Machine-learning estimates, not calculations

Compound	Theory	Remark	Work per unit area to separate the interface into two free surfaces [J/m^2]
PrMg(110)/La2TiO5(001)	estimated r2SCAN+rVV10	this method failed a lab check: work of separation	1.87
R-3m RbSmS2(10-11) on R-3m AgScO2(01-12)	estimated r2SCAN+rVV10	-	0.63
LaMg(100)/YCu5(10-10)	estimated r2SCAN+rVV10	-	2.33
WSi2(001)/Cu2CdGeTe4(001)	estimated r2SCAN+rVV10	this method failed a lab check: work of separation	1.29
P(010)/SrSi6N8(110)	estimated r2SCAN+rVV10	-	0.86
Na3P(10-10)/SnWO4(010)	estimated r2SCAN+rVV10	-	1.05
P-3m1 MgBe2N2(0001) on P-3m1 Ba5Ta4O15(0001)	estimated r2SCAN+rVV10	-	0.8
V6C5(0001)/V2AlC(0001)	estimated r2SCAN+rVV10	-	7.05
TiRu(110)/CuAlSe2(101)	estimated r2SCAN+rVV10	this method failed a lab check: work of separation	2.04
Ni3Sn4(001)/Na(110)	estimated r2SCAN+rVV10	-	1.14
Ti5Se4(100)/LaZn5(11-21)	estimated r2SCAN+rVV10	-	1.19
CuAu(110)/InGaO3(10-10)	estimated r2SCAN+rVV10	this method failed a lab check: work of separation	1.28